* amorphous SiO2/HfO2 with an oxide layer of 50% Ba and 50% V: ML-r²SCAN (remark: a learned potential made the glass; this method failed a lab check; the HfO2 is largely crystalline) ΔVth -0.77 V